ML estimates (not calculations):

According to ML-r2SCAN, Sc2NiP2 (P6_3/mmc, No. 194) has a width of hyperbolic range of 0.00 eV. According to ML-r2SCAN, NbCrPt2 (P4/mmm, No. 123) has a width of hyperbolic range of 0.00 eV. According to ML-r2SCAN, Y3Rh2Ge (Pmm2, No. 25) has a width of hyperbolic range of 0.00 eV. At the ML-r2SCAN+rVV10 level, Ca2GaBi (P4/mmm) shows a width of hyperbolic range of 0.24 eV. At the ML-r2SCAN level, LaBi2Mg2 (I4/mmm, No. 139) shows a width of hyperbolic range of 0.07 eV. According to ML-r2SCAN, Ba2V2Rh3 (R-3m) has a width of hyperbolic range of 0.00 eV. At the ML-r2SCAN level, Ir2NbAl (I4/mmm) shows a width of hyperbolic range of 0.00 eV. According to ML-r2SCAN, Yb3Rh4Ge (R-3m, No. 166) has a width of hyperbolic range of 0.00 eV. At the ML-r2SCAN level, Ca2Au3Al (Fmmm) shows a width of hyperbolic range of 0.00 eV. According to ML-r2SCAN, AuNi4Pt (P6/mmm, No. 191) has a width of hyperbolic range of 0.00 eV. At the ML-r2SCAN level, YSc2Si6 (C2/m) shows a width of hyperbolic range of 0.00 eV. At the ML-r2SCAN level, La6HfZr2Fe2Ru4 (Amm2, No. 38) shows a width of hyperbolic range of 0.00 eV. According to ML-r2SCAN, Sr2Au3Ga4Ge (P-4m2, No. 115) has a width of hyperbolic range of 0.00 eV. At the ML-r2SCAN level, Y2MoGa3 (P-42m) shows a width of hyperbolic range of 0.00 eV. According to ML-r2SCAN, ordered Mg0.5Zn0.5Bi (P-3m1, No. 164) has a width of hyperbolic range of 0.06 eV. At the ML-r2SCAN level, Ca2GaSn (Amm2, No. 38) shows a width of hyperbolic range of 0.48 eV. At the ML-r2SCAN level, CaZn4Au5O (Fmmm, No. 69) shows a width of hyperbolic range of 0.00 eV. According to ML-r2SCAN, Ca2PdGa7 (P-4m2, No. 115) has a width of hyperbolic range of 0.00 eV. According to ML-r2SCAN, TaNbZn (C2/m, No. 12) has a width of hyperbolic range of 0.00 eV. At the ML-r2SCAN level, BaPd9Ge2 (I4_1/amd, No. 141) shows a width of hyperbolic range of 0.00 eV. According to ML-r2SCAN, Fe4Co3W4Au (P2/c, No. 13) has a width of hyperbolic range of 0.00 eV. According to ML-r2SCAN, La2TaV3SnN2 (P4/mmm) has a width of hyperbolic range of 0.00 eV. At the ML-r2SCAN level, TiFe3B2 (P6/mmm) shows a width of hyperbolic range of 0.00 eV. At the ML-r2SCAN level, Sr3Zr3FeTe2 (P-62m, No. 189) shows a width of hyperbolic range of 0.00 eV. According to ML-r2SCAN, YEr2Au12 (I4/m, No. 87) has a width of hyperbolic range of 0.00 eV. At the ML-r2SCAN level, LaPdSn (Pnma, No. 62) shows a width of hyperbolic range of 0.00 eV. At the ML-r2SCAN level, Zn2HfAl (P63/mmc) shows a width of hyperbolic range of 0.00 eV. At the ML-r2SCAN level, MgTa10Ga2 (Fmmm, No. 69) shows a width of hyperbolic range of 0.00 eV. At the ML-r2SCAN level, ScTiCu4ZnGa (P4/mmm, No. 123) shows a width of hyperbolic range of 0.00 eV. At the ML-r2SCAN level, TbPdGa2 (Pmmn, No. 59) shows a width of hyperbolic range of 0.00 eV. At the ML-r2SCAN level, Sc3PdAu8 (P3m1) shows a width of hyperbolic range of 0.00 eV. According to ML-r2SCAN, Y4RhPd3 (P4/mmm, No. 123) has a width of hyperbolic range of 0.00 eV.